# Predictions of a model fitted to DFT for real and hypothetical materials

At the ML-r2SCAN level, Cu6NiPdY8 (space group P2) shows a ρλ product along the best axis of 13.7 ×10⁻¹⁶ Ω m².

According to ML-r2SCAN, Ga3HfNO5 (space group Pmm2) has a longitudinal wave speed cL of 6.26 km s⁻¹.

At the ML-r2SCAN level, Hf2IrAl3 (space group P63/mmc) shows a sound velocity vT (shear mode) of 3.16 km s⁻¹.

According to ML-r2SCAN, Fe6Ga2Pd9Zr2 (space group P-6m2) has a cohesive energy of 4.68 eV/atom.